Throughout this document, values are a machine-learned model's estimates of what the named functional would produce, not calculations or measurements. Some random noise has been added.

Q: What is the ML-estimated HSE06 pair binding energy (energy of the isolated neutral defects minus that of the neutral pair) for the C-on-Se substitution and an extra Ta atom on the monolayer in adjacent positions in the monolayer MoSe2 lattice? A: 1.4 eV.
For reference, the ML-estimated HSE06 pair stabilization energy (energy saved by combining two neutral defects into a neutral complex) for Ru substituting for Zn and an interstitial Pd atom on neighbouring sites in ZnS (F-43m) is 0.97 eV.
For the neutral-state binding energy for a defect pair in SnO with Ti at an interstitial site next to S substituting for O, the ML-estimated HSE06 value is -0.1 eV.
In ML-estimated HSE06, the binding energy (separated minus paired, all defects neutral) associated with a defect pair in AlAs with the Se-on-As substitution next to Au substituting for Al is 1.37 eV.
Checked the ML-estimated HSE06 binding energy (energy released when two neutral defects form a neutral pair) for the nearest-neighbour pair of an interstitial Co atom and Sb on the As sublattice in zinc-blende AlAs and got 0.5 eV.
